Machine-learning estimates for materials that may not exist (not calculations).

Crystal  Symmetry  Theory  Result
LaLuSi2O7  P-1  ML-r2SCAN, averaged at 300 K, over all directions  ⟨m<sub>h</sub>*⟩ 7.1 m_0
Ho2 Mg1 O5 Sr1  P1  ML-DFT (r2SCAN)  hole eff. mass 2.09 m_0
C13H18N2OS  Cc  ML-r2SCAN+rVV10  hole eff. mass 11.1 m_0
Bi1 Li7 O6  R3  ML-DFT (r2SCAN)  hole eff. mass 3.9 m_0
Ca1 Cd1 F8 Zn2  I-4  ML-DFT (r2SCAN)  hole eff. mass 7.8 m_0
K2PuSb3Te8  C2/m  ML-r2SCAN+rVV10  hole eff. mass 1.80 m_0
Ba2 O6 Rh1 Sr1  C2/m  ML-DFT (r2SCAN)  hole eff. mass 3.7 m_0
Ni(HSO3)2·4H2O  C2/c  ML-r2SCAN+U+rVV10  hole eff. mass 11.7 m_0
Mg2 N3 Ta1  Cmc2<sub>1</sub>  ML-DFT (r2SCAN)  hole eff. mass 1.91 m_0
Bi6 Ca4 Ni2 O15  P2<sub>1</sub>/m  ML-DFT (r2SCAN)  hole eff. mass 3.16 m_0
Na2 P2 Rb1 S3  R-3m  ML-DFT (r2SCAN)  hole eff. mass 1.83 m_0
C<sub>4</sub>H<sub>9</sub>MgNO<sub>3</sub>  P2<sub>1</sub>/c  ML-r2SCAN+rVV10  hole eff. mass 6.6 m_0
In3 N17 Pu1 Re2 Sr6  P1  ML-DFT (r2SCAN)  hole eff. mass 5.5 m_0
Cs2 Np1 Sc2 Te6  C2/m  ML-r2SCAN+rVV10  hole eff. mass 0.98 m_0
Cl12 Mn1 V5  P-3m1  ML-r2SCAN+U+rVV10  hole eff. mass 19.8 m_0
C12H14MoO3Si  P-1  ML-r2SCAN+rVV10  hole eff. mass 18.3 m_0